These calculated values have been blurred a little, so none is exact.

The binding energy of the complex (positive means attraction) for neutral defects that approximate DFT-HSE06 assigns to a substitutional In atom adjacent to a substitutional Bi atom (In_Ge–Bi_Ge) in diamond-cubic germanium (Fd-3m, No. 227) is about 1.1 eV.
Approximate DFT-HSE06 binding energy of the complex (positive means attraction) for neutral defects for Mg replacing Ga adjacent to F replacing N (Mg_Ga–F_N) in wurtzite gallium nitride (P63mc, No. 186): about 3.7 eV.
[approximate DFT-HSE06] The binding energy of the complex (positive means attraction) for neutral defects for a F interstitial adjacent to Ti replacing Si (F_i–Ti_Si) in 4H-silicon carbide is about 0.52 eV.
Estimated binding energy of the complex (positive means attraction) for neutral defects for the In vacancy adjacent to Si replacing Ga (V_In–Si_Ga) in IGZO (InGaZnO4) (P2/m, No. 10, an ordered alloy) (remark: Si_Ga–v_In(0) can rearrange into a lower defect; Si_Ga–v_In can rearrange into a lower defect; the host may rearrange around v_In(0)) (approximate DFT-HSE06): about 2.51 eV.
Method: approximate DFT-HSE06; property: binding energy of the complex (positive means attraction) for neutral defects; structure: interstitial O adjacent to Si replacing Y (O_i–Si_Y) in cubic yttria (Ia-3, No. 206) (remark: the host may rearrange around Si_Y–O_i(0)); value: about 3.53 eV.
For a system consisting of Cl replacing Te adjacent to Cl replacing Te (Cl_Te–Cl_Te) in zinc-blende ZnTe (remark: the host may rearrange around Cl_Te–Cl_Te(0)), the approximate DFT-HSE06 binding energy of the complex (positive means attraction) for neutral defects is about 1.76 eV.
Result for P on C's site next to a vacancy of Si in 4H-SiC (P63mc) (remark: P_C–v_Si(0) can rearrange into a lower defect; P_C–v_Si can rearrange into a lower defect; v_Si can rearrange into a lower defect), approximate DFT-HSE06 level, binding energy of the complex (positive means attraction) for neutral defects: about 4.01 eV.
The approximate DFT-HSE06 number for the binding energy of the complex (positive means attraction) for neutral defects of a H interstitial adjacent to the Zn vacancy (H_i–V_Zn) in zinc-blende ZnSe is 3.22 eV.
Note that the approximate DFT-HSE06 binding energy of the complex (positive means attraction) for neutral defects for a substitutional Ga atom adjacent to a substitutional B atom (Ga_Ge–B_Ge) in diamond-cubic germanium is -0.50 eV.
Note on the As vacancy adjacent to Te replacing As (V_As–Te_As) in CuAu-type In0.5Ga0.5As (an ordered alloy): binding energy of the complex (positive means attraction) for neutral defects with approximate DFT-HSE06 is -0.3 eV.
Based on approximate DFT-HSE06, the binding energy of the complex (positive means attraction) for neutral defects for Si replacing Al adjacent to Si replacing Al (Si_Al–Si_Al) in rhombohedral perovskite LAO is estimated at -0.19 eV.
The value we adopt for the approximate DFT-HSE06 binding energy of the complex (positive means attraction) for neutral defects of P replacing Si adjacent to C replacing Si (P_Si–C_Si) in β-silicon nitride is about 2.0 eV.
The value we adopt for the approximate DFT-HSE06 binding energy of the complex (positive means attraction) for neutral defects of N on O's site next to N on O's site in hexagonal La2O3 (P-3m1) (remark: a level of N_O–N_O may be missing) is about 1.17 eV.
We report the approximate DFT-HSE06 binding energy of the complex (positive means attraction) for neutral defects for a vanadium interstitial adjacent to a substitutional Au atom in diamond cubic silicon (Fd-3m, No. 227) as about 2.62 eV.
Approximate DFT-HSE06 puts the binding energy of the complex (positive means attraction) for neutral defects for Cl replacing O adjacent to Ca replacing Al (Cl_O–Ca_Al) in α-aluminum oxide (R-3c, No. 167) at about 7.87 eV.
